- LiYZn<sub>17</sub> (0001) (R3m): ML-RPBE adsorption energy of H by RPBE -0.01 eV